Output of a DFT surrogate for materials that may not exist.

[ML-r2SCAN+rVV10] cubic Li2AgSb(100) covered by cubic Pt(111), coincidence cell 3 (remark: this method failed a lab check): separation work = 2.41 J/m²